Ni2Y3(105) surface (space group I4/mmm, No. 139) by ML-RPBE => E_ads(H) from RPBE -0.8 eV
NbMoO4(111) surface (space group Cmmm, No. 65) by ML-DFT-r2SCAN => r2SCAN-calculated adsorption energy E_ads for NH3 -1.5 eV
VZr3(112) surface (space group I4/mmm, No. 139) by ML-DFT-r2SCAN => H adsorption energy (r2SCAN) -1.2 eV
Rh5PtAl6 (space group Cmmm), (010) surface by ML-RPBE => RPBE adsorption energy of OH -0.4 eV
Y4Pd5Sb4 (space group R3m), (0001) surface by ML-RPBE => E_ads(H) from RPBE -0.3 eV
TaWC2(0001) surface (space group R-3m, No. 166) by ML-DFT-r2SCAN => r2SCAN-calculated adsorption energy E_ads for CO -2.3 eV
Cu2PdAl (space group Fm-3m), (110) surface by ML-RPBE => E_ads(N) from RPBE 0.7 eV
Hf3ZrSi2 (space group Fmm2), (111) surface by ML-RPBE => E_ads(H) from RPBE -1.0 eV
Ba4TiTa3O12(110) surface (space group P4/mmm, No. 123) by an ML model of the study of adsorption in HSE06+D4 (starting from r2SCAN's structures) => H adsorption energy (HSE06+D4) -0.9 eV
Zr4Fe4SiGe5(021) surface (space group C222, No. 21) by an ML model of the study of adsorption in HSE06 (starting from r2SCAN's structures) => OH adsorption energy (HSE06) -1.6 eV
LiMgMnCr2NbO8(001) surface (space group C2/m, No. 12) by an ML model of the study of adsorption in HSE06+D4 (starting from r2SCAN's structures) => E_ads of OH (HSE06+D4) -0.4 eV
Ho2Ti3Mn2C4(100) surface (space group P21/m, No. 11) by an ML model of the study of adsorption in HSE06 (starting from r2SCAN's structures) => ΔE_H* (HSE06) -1.2 eV
ZrRh(131) surface (space group Cmcm, No. 63) by ML-RPBE => E_ads(O) from RPBE -1.9 eV
InMo3N5(130) surface (space group Cmcm, No. 63) by ML-BEEF-vdW, on RPBE's structures => BEEF-vdW hydrogen adsorption energy E_ads -0.8 eV
Ba2Sr3In6(10-11) surface (space group P-6m2, No. 187) by an ML model of the study of adsorption in HSE06+D4 (starting from r2SCAN+rVV10's structures) => H adsorption energy (HSE06+D4) -0.5 eV
La5TaN4 (space group C2/m), (100) surface by ML-BEEF-vdW, on RPBE's structures => BEEF-vdW oxygen adsorption energy E_ads -3.2 eV
YZrIn3Te3Rh(0001) surface (space group R-3m, No. 166) by ML-DFT-r2SCAN => H adsorption energy (r2SCAN) 0.1 eV
Mg15CoO16(111) surface (space group P4/mmm, No. 123) by an ML model of the study of adsorption in HSE06+D4 (starting from r2SCAN's structures) => E_ads of H2O (HSE06+D4) -1.0 eV
Na3TaTi3Cr3Ge2N3(11-1) surface (space group P1, No. 1) by an ML model of the study of adsorption in HSE06 (starting from r2SCAN's structures) => ΔE_H* (HSE06) -0.9 eV
CeScTe(001) surface (space group P4/nmm, No. 129) by an ML model of the study of adsorption in HSE06 (starting from r2SCAN's structures) => ΔE_S* (HSE06) -2.7 eV
Li6LaTi3V3O15(001) surface (space group Pm, No. 6) by ML-RPBE => E_ads(C) from RPBE 4.0 eV
CuGePS (space group R3m), (0001) surface by ML-DFT-r2SCAN => H adsorption energy (r2SCAN) 0.3 eV
Ga2GeO5 (space group Pnnm), (100) surface by an ML model of the study of adsorption in HSE06 (starting from r2SCAN's structures) => ΔE_Cl* (HSE06) 0.8 eV
Sc6AgGa2(210) surface (space group P42/mnm, No. 136) by an ML model of the study of adsorption in HSE06 (starting from r2SCAN's structures) => CO adsorption energy (HSE06) -3.3 eV
Ta5Nb2W5 (space group C2/m), (010) surface by an ML model of the study of adsorption in HSE06 (starting from r2SCAN's structures) => ΔE_O* (HSE06) -2.6 eV
YCoPt5Zn (space group P4/mmm), (112) surface by ML-RPBE => E_ads(N) from RPBE 0.3 eV
La4NiGe3 (space group Pmm2), (100) surface by ML-RPBE => E_ads(H) from RPBE -0.7 eV
SiIr4Au(110) surface (space group F-43m, No. 216) by ML-RPBE => E_ads(O) from RPBE 0.3 eV
NiAu4Sn2 (space group I-4c2), (001) surface by ML-RPBE => RPBE adsorption energy of OH 0.7 eV
Mn7Al21Si48Sb4(100) surface (space group P-4, No. 81) by ML-DFT-r2SCAN => H adsorption energy (r2SCAN) -0.5 eV
Ta2V3Ru(11-22) surface (space group P63/mmc, No. 194) by an ML model of the study of adsorption in HSE06 (starting from r2SCAN+rVV10's structures) => ΔE_C* (HSE06) 0.3 eV
Ti3TaFe8(20-21) surface (space group P3m1, No. 156) by ML-RPBE => E_ads(N) from RPBE -2.1 eV